Approximate values from a learned model for possibly hypothetical materials (not simulated directly):

## SrIn4Sn (P6/mmm)
ML-DFT (r2SCAN) results
real part ε_1 of the complex permittivity for 633 nm light: -26.1